formula & method & remark & electron barrier [eV] \\
\hline
Pt$_{2}$Ge/ZnO(0001) interface & ML-r²SCAN with HSE06 band edges & this method failed a lab check & 0.38 \\